Output of a DFT surrogate for real and hypothetical materials (not simulated directly):

ML-r2SCAN run on rhombohedral Hf2BiNaO6 in R3 finished: m_h = 4 m_0
ML-r²SCAN+rVV10 run on triclinic C18H10I2N2O2 in P-1 finished: m_h = 4 m_0
ML-r²SCAN+rVV10 run on monoclinic C4H4N6I2 in C2/c finished: m_h = 4 m_0
ML-r²SCAN+rVV10 run on monoclinic C9H14Nb2O6 in P21 finished: m_h = 8 m_0
ML-r²SCAN+rVV10 run on rhombohedral SmRbTe2 in R-3m finished: m_h = 0.5 m_0
ML-r²SCAN+rVV10 run on monoclinic GeV2I6 in C2/m finished: m_h = 2.9 m_0
ML-r²SCAN+rVV10 run on ErInSe3 in Cmc21 finished: m_h = 0.7 m_0
ML-r²SCAN+rVV10 run on triclinic C16F24N2NiO10S2 in P-1 finished: m_h = 13 m_0
ML-r2SCAN run on monoclinic AgAl3Cs2F12 in C2/m finished: m_h = 27 m_0
ML-r²SCAN+rVV10 run on LiCeBrF4 in C2/m finished: m_h = 2.6 m_0
ML-r2SCAN run on monoclinic AgFr4Rb3F8 in C2/m finished: m_h = 13 m_0
ML-r²SCAN+rVV10 run on orthorhombic ZnNa2Po2 in Ibam finished: m_h = 0.8 m_0
ML-r2SCAN run on CsNaGeF6 in Pbcm finished: m_h = 17 m_0
ML-r2SCAN run on monoclinic YPb2SbO6 in C2/m finished: m_h = 1.3 m_0
an ML model of a calculation of effective masses (r²SCAN on HSE06's structure, without spin-orbit coupling) run on monoclinic Ge3As2P in C2/m finished: avg. m_h* = 0.3 m_0
ML-r²SCAN+rVV10 run on Cs2AgCe2S6 in P-1 finished: m_h = 4 m_0
ML-r2SCAN run on tetragonal InCdAlTe2Se2 in I-4 finished: m_h = 0.7 m_0
ML-r2SCAN run on monoclinic UPb2CaO6 in P21/c finished: m_h = 1.5 m_0
ML-r2SCAN run on rhombohedral Pb2Zn3Ba3C4Se4O24 in R32 finished: m_h = 5 m_0
ML-r2SCAN run on trigonal Ra5In4Ge2W2O21 in P-31c finished: m_h = 4 m_0
ML-r²SCAN+U+rVV10 run on triclinic ULiRb2Cl6 in P-1 finished: m_h = 20 m_0
ML-r²SCAN+U run on monoclinic V2AlMn7F25 in P21 finished: m_h = 15 m_0
ML-r²SCAN+rVV10, without spin-orbit coupling, averaged at 300 K, over all directions run on trigonal CuSbTeSe in P3m1 finished: avg. m_h* = 0.6 m_0
ML-r²SCAN+rVV10 run on Rb2TiSe3 in Cmcm finished: m_h = 0.6 m_0
ML-r2SCAN run on orthorhombic cesium fluorosulfinate in Pnma finished: m_h = 9 m_0
ML-r2SCAN run on KAl(SO4)2 in P2/c finished: m_h = 5 m_0
ML-r2SCAN run on Fr4K6Ag2HF15 in P1 finished: m_h = 22 m_0
ML-r²SCAN+rVV10 run on triclinic C9H16LuNaO9 in P-1 finished: m_h = 11 m_0
ML-r²SCAN+U run on YCrO3 in Imma finished: m_h = 3 m_0
ML-r²SCAN+rVV10, without spin-orbit coupling, averaged at 300 K, over all directions run on orthorhombic ZnGeAsP in I212121 finished: avg. m_h* = 0.4 m_0
ML-r2SCAN run on Ag2MgGeS4 in Pna21 finished: m_h = 1.7 m_0
ML-r2SCAN run on monoclinic BaSrB2O5 in P21/c finished: m_h = 8 m_0